ML-r²SCAN gives platinum dissolved at low concentration in cubic calcium metal (Ca) (Im-3m) an enthalpy of solution from the pure element of -1.45 eV.